Estimates for ideal, clean interfaces

| Formula | Method | Remark | Work of separation [J/m²] |
|---|---|---|---|
| Sr (0001) on top of In2Ge2O7 (010) | ML-r²SCAN+rVV10 | this method failed a lab check: work of separation | 2.93 |
| B6As (0001) on top of InP (110) | ML-r²SCAN+rVV10 | - | 2.03 |
| P6/mmm CoSn(10-10) on P3121 Se(10-10) | ML-r²SCAN+rVV10 | this method failed a lab check: work of separation | 1.81 |
| Ba2ZnSb2 (110) on top of RbSmSe2 (10-14) | ML-r²SCAN+rVV10 | - | 0.44 |